Machine-learning estimates, not calculations

Calculations on an In vacancy beside Ti on the In site in zinc-blende InP with estimated HSE06 yield a binding energy of the +1 complex of 0.18 eV.